Machine-learning estimates, not calculations

| crystal | space group | case | functional | remark | result |
|---|---|---|---|---|---|
| β-Ga2O3 | - | substitutional lithium on the gallium sublattice next to interstitial nitrogen | ML-estimated HSE06 | shallow levels aren't counted | +2/+1 thermodynamic level (from VBM) 0.85 eV |
| 2H-AlN | - | Mn_Al-Li_i complex | estimated HSE06 | shallow levels aren't counted | +1/0 ionization level above the VBM 1.65 eV |
| alpha-quartz SiO2 | P3221 | Te atom occupying an O site beside Li substituting for Si | surrogate HSE06 | shallow levels aren't counted | ε(+3/+2) referenced to the valence band edge 1.12 eV |
| rhombohedral LaAlO3 | - | nearest-neighbor pair of a Fe atom at an interstitial site and a missing O atom | ML-estimated HSE06 | shallow levels aren't counted | energy of the +2/+1 transition above the valence band top 3.55 eV |
| theta-Al2O3 | - | Mg-on-Al substitution as a nearest neighbour of the Ti-on-Al substitution | ML-HSE06 | shallow levels aren't counted | ε(-1/-2) − E_V 6.31 eV |
| o-HfO2 | Pca21 | S on O's site next to Y on Hf's site | ML-HSE06 | shallow levels aren't counted | ε(+1/-1) − E_V 2.22 eV |
| zincite (ZnO) | - | oxygen on the zinc site paired with tellurium on the oxygen site | ML-estimated HSE06 | shallow levels aren't counted | thermodynamic +2/+1 level above the valence band 0.85 eV |
| hexagonal La2O3 | P-3m1 | 1NN complex of the C_O substitutional defect with the F-on-O substitution | ML-estimated HSE06 | shallow levels aren't counted | +3/+1 level relative to the VBM 2.86 eV |
| alpha-GaN | - | nearest-neighbor pair of a copper atom at an interstitial site and indium replacing a gallium atom | ML-HSE06 | shallow levels aren't counted | +2/+1 charge-state transition energy above the VBM 0.59 eV |
| sinoite (Si2N2O) | - | Zr on Si's site next to a vacancy of O | estimated HSE06 | shallow levels aren't counted | -1/-2 level relative to the VBM 5.74 eV |
| bixbyite In2O3 | - | nearest-neighbor pair of interstitial O and a La_In substitution | ML-estimated HSE06 | shallow levels aren't counted | ε(+1/0) − E_V 1.01 eV |
| monoclinic ZrO2 | P21/c | V_O-V_Zr complex | ML-HSE06 | shallow levels aren't counted | (+2/+1) level measured from the valence band maximum 1.17 eV |
| cubic Y2O3 | Ia-3 | Sn at a site normally held by Y immediately neighbouring N substituting for O | ML-HSE06 | shallow levels aren't counted | ε(+4/+3) − E_V 0.97 eV |
| zinc-blende GaAs | - | single Na atom replacing Ga in the first coordination shell of the Ba_Ga substitutional defect | estimated HSE06 | shallow levels aren't counted | transition level above valence band (-2/-3) 0.96 eV |
| β-Si3N4 | - | Nb at a site normally held by Si next to a single O atom replacing N | ML-estimated HSE06 | shallow levels aren't counted | (+2/+1) level measured from the valence band maximum 2.17 eV |
| rutile TiO2 | - | C occupying one O site paired with the Zn-on-Ti substitution at nearest-neighbour distance | estimated HSE06 | shallow levels aren't counted | thermodynamic +4/+2 level above the valence band 2.2 eV |